Values estimated by a neural network for possibly hypothetical materials (not calculations):

Crystal & Space group & Functional & Plasma frequency [eV] \\
\hline
BaYMg2Cu & P4/mmm & ML-r2SCAN meta-GGA & 3.10 \\